At the ML-DFT-r2SCAN level, the Pt$_{3}$La/amorphous Al$_{2}$O$_{3}$ interface, with 2 O/nm² at the interface (remark: a learned potential made the glass; this method failed a lab check) shows an effective gate work function φ$_{m}$,eff of 4.49 eV.

At the ML-r2SCAN+rVV10 with HSE06 band edges level, monolayer GeSe on Os(0001) (remark: this method failed a lab check) shows an n-type Schottky barrier height of 0.86 eV.

At the ML-DFT-r2SCAN level, an amorphous SiO$_{2}$–HfO$_{2}$ dielectric stack incorporating a layer of Tl–W–O with cation fractions of 50% Tl and 50% W (remark: a learned potential made the glass; this method failed a lab check; the HfO2 is largely crystalline) shows a threshold voltage shift of -0.743 V.

According to ML-DFT-r2SCAN, a single barium impurity atom in platinum has a solution energy referenced to the solute's elemental chemical potential of 1.43 eV.

According to ML-DFT-r2SCAN, a single ruthenium impurity atom in metallic silver has a solution energy referenced to the solute's elemental chemical potential of 2.03 eV.

According to an ML model of a learned potential, a-Y$_{0.46}$Si$_{0.34}$Al$_{0.2}$O$_{1.11}$N$_{0.37}$ has a density (d) of 4.05 g/cm3.

According to ML-r2SCAN+rVV10 with HSE06 band edges, rhombohedral LaAlO$_{3}$(01-12)/ScTaO$_{4}$(010) has a valence band discontinuity ΔE$_{v}$ (positive if higher in LaAlO$_{3}$) of 1.57 eV.

According to ML-r2SCAN+rVV10, the TiSe$_{2}$/ML PtS$_{2}$ contact has an unrelaxed work of adhesion of 0.29 J/m^2.

According to an ML model of the study of adsorption in HSE06+D4 (starting from r2SCAN's structures), the (311) cubic SrPt$_{4}$Sn surface (F-43m) has an OH adsorption energy (HSE06+D4) of -0.85 eV.

At the ML-DFT-r2SCAN level, a single tin impurity atom in hexagonal palladium (P6$_{3}$/mmc) shows a solution energy referenced to the solute's elemental chemical potential of -1.95 eV.

At the ML-DFT-r2SCAN level, the (103) surface of Ba3Fe2O5 (Immm) shows a valence band maximum below the vacuum level of 2.65 eV.

According to ML-DFT-r2SCAN, YZnPO (P4/nmm) has a static k value of 22.3.

According to ML-DFT-r2SCAN, a-SnO$_{2}$-WO$_{3}$ (35 mol% WO$_{3}$, balance SnO$_{2}$) (remark: a learned potential made the glass) has a total dielectric constant (electronic + ionic) of 13.2.

At the ML-r2SCAN+rVV10 level, tetragonal Y$_{2}$Bi$_{4}$O$_{8}$Te (P4$_{2}$/mcm) shows a m$_{e}$* of 0.30 m_e.

According to ML-r2SCAN+rVV10, FeNi$_{3}$(110) on Sr$_{3}$SnO(110), fit 2 (remark: this method failed a lab check) has a W$_{sep}$ of 1.75 J/m^2.

According to ML-r2SCAN+rVV10 with HSE06 band edges, cubic LaAlO$_{3}$(110)/cubic PbTiO$_{3}$(110) has a valence band discontinuity ΔE$_{v}$ (positive if higher in LaAlO$_{3}$) of -0.65 eV.

At the ML-DFT-r2SCAN level, triclinic Ga$_{2}$HfTaN$_{5}$ (P-1) shows an α$_{V}$/3 at 300 K of 5.1 ppm/K.

According to ML-r2SCAN+rVV10, a-Zn$_{66}$Se$_{18}$Ti$_{16}$ (remark: a learned potential made the glass) has an elastic modulus of 71 GPa.

According to ML-DFT-r2SCAN, the (010) surface of Zr7CN8 (P-1) has a valence band maximum below the vacuum level of 4.24 eV.

At the ML-DFT-r2SCAN level, Bi3NiGaS7 (P63) (at 300 K) shows an isotope-pure lattice thermal conductivity (LTC) of 1.02 W/m·K.

At the ML-DFT-r2SCAN level, the (105) tetragonal Ta$_{6}$TcRu surface (I4/mmm) shows an E$_{surf}$ of 3.09 J/m^2.

According to ML-DFT-r2SCAN, amorphous Ta20Ga12Te46Si22 (remark: a learned potential made the glass) has a total dielectric constant (electronic + ionic) of 16.5.

According to ML-r2SCAN+rVV10 with HSE06 band edges, the TaAs$_{2}$(100)/Sr$_{2}$NBr(0001) interface, fit 3 (remark: this method failed a lab check) has an n-type Schottky barrier height of 1.51 eV.

At the ML-DFT-r2SCAN level, rhombohedral tribarium diarsenate (R-3m) shows a r2SCAN high-frequency relative permittivity of 3.31.